Machine-learning estimates, not calculations

Crystal & Functional & Remark & Work of separation [J/m2] \\
\hline
B-terminated YB$_{2}$ (0001) (aluminium diboride type) covered by Pt (001) & surrogate r2SCAN+rVV10 & this method has passed no lab check, and failed one on pairs that react & 5.29 \\
I41/amd Mo2N(100) on P-6m2 TaN(10-10) & surrogate r2SCAN+rVV10 & - & 3.94 \\
orthorhombic NbB (111) covered by trigonal Ta$_{2}$C (0001) & surrogate r2SCAN+rVV10 & - & 5.3 \\
cubic LaRu$_{2}$ (111) covered by cubic LaPt$_{2}$ (111) & surrogate r2SCAN+rVV10 & - & 3.24 \\